# Estimates from a network trained on simulations for possibly hypothetical materials (not simulated directly)

When single-layer MoSi₂N₄ supported on Mo(110) is calculated with ML-r2SCAN+rVV10, the unrelaxed W_sep is 0.9 J/m^2.

When single-layer HfSe₂ supported on NiTe₂ is calculated with ML-r2SCAN+rVV10, the unrelaxed W_sep is 0.3 J/m^2.